crystal	functional	remark	n-type barrier height [eV]
V(110) contact to 1L SnS	ML-r2SCAN+rVV10 with HSE06 band edges	this method failed a lab check	0.94
HfSiS contact to 1L GeSe	ML-r2SCAN+rVV10 with HSE06 band edges	this method failed a lab check	1.40
Fe(110) contact to 1L h-BN	ML-r2SCAN+rVV10 with HSE06 band edges	this method failed a lab check	2.20
Sn(101) contact to 1L GaTe	ML-r2SCAN+rVV10 with HSE06 band edges	this method failed a lab check	0.62
Cd(10-10) contact to 1L BiOI	ML-r2SCAN+rVV10 with HSE06 band edges	this method failed a lab check	-0.42
ZrSiSe contact to 1L Sb2Te3	ML-r2SCAN+rVV10 with HSE06 band edges	this method failed a lab check	0.33
Mo(110) contact to 1L ZrS3	ML-r2SCAN+rVV10 with HSE06 band edges	this method failed a lab check	-0.04
NiAl(110) contact to 1L Bi2Se3	ML-r2SCAN+rVV10 with HSE06 band edges	this method failed a lab check	-0.71
monolayer GaSe on NiTe2	ML-r2SCAN+rVV10 with HSE06 band edges	this method failed a lab check	1.18
monolayer ZrNCl on Cu(100)	ML-r2SCAN+rVV10 with HSE06 band edges	this method failed a lab check	0.12
Au(111) contact to 1L PdS2	ML-r2SCAN+rVV10 with HSE06 band edges	this method failed a lab check	0.59
monolayer α-In2Se3 (tetrahedral In down) on Pb(111)	ML-r2SCAN+rVV10 with HSE06 band edges	this method failed a lab check	0.12
Cu(110) contact to 1L arsenene	ML-r2SCAN+rVV10 with HSE06 band edges	this method failed a lab check	0.64
monolayer phosphorene on Ni(100)	ML-r2SCAN+rVV10 with HSE06 band edges	this method failed a lab check	0.52
monolayer MoS2 on Pd(110)	ML-r2SCAN+rVV10 with HSE06 band edges	this method failed a lab check	0.91
NbS2 contact to 1L MoSSe (S side down)	ML-r2SCAN+rVV10 with HSE06 band edges	this method failed a lab check	1.55
Td-WTe2 contact to 1L PtTe2	ML-r2SCAN+rVV10 with HSE06 band edges	this method failed a lab check	0.82
ZrSiSe contact to 1L WSi2N4	ML-r2SCAN+rVV10 with HSE06 band edges	this method failed a lab check	1.98
monolayer GeS on NbSe2	ML-r2SCAN+rVV10 with HSE06 band edges	this method failed a lab check	2.14
monolayer HfS2 on PtTe2	ML-r2SCAN+rVV10 with HSE06 band edges	this method failed a lab check	0.25
TaC(100) contact to 1L SnSe	ML-r2SCAN+rVV10 with HSE06 band edges	this method failed a lab check	0.36
monolayer SnS2 on Ti(10-11)	ML-r2SCAN+rVV10 with HSE06 band edges	this method failed a lab check	0.81
Rh(111) contact to 1L SnSe2	ML-r2SCAN+rVV10 with HSE06 band edges	this method failed a lab check	0.12
monolayer phosphorene on In(001)	ML-r2SCAN+rVV10 with HSE06 band edges	this method failed a lab check	0.35
Ag(110) contact to 1L antimonene	ML-r2SCAN+rVV10 with HSE06 band edges	this method failed a lab check	0.60
Ag(100) contact to 1L GaTe	ML-r2SCAN+rVV10 with HSE06 band edges	this method failed a lab check	0.45
Ir(111) contact to 1L BiOBr	ML-r2SCAN+rVV10 with HSE06 band edges	this method failed a lab check	0.02
monolayer PbI2 on ZrN(100)	ML-r2SCAN+rVV10 with HSE06 band edges	this method failed a lab check	0.45
AuAl2(111) contact to 1L SnSe	ML-r2SCAN+rVV10 with HSE06 band edges	this method failed a lab check	0.67
monolayer GaSe on HfSiS	ML-r2SCAN+rVV10 with HSE06 band edges	this method failed a lab check	1.40
monolayer PbI2 on AuIn2(111)	ML-r2SCAN+rVV10 with HSE06 band edges	this method failed a lab check	-0.10
monolayer TiS3 on Pt(110)	ML-r2SCAN+rVV10 with HSE06 band edges	this method failed a lab check	0.23